Predictions of a model fitted to DFT for known or invented materials:

compound  functional  unrelaxed work of separation [J/m²]
ML BiOCl supported on Cu3Au(111)  ML-r2SCAN+rVV10  0.4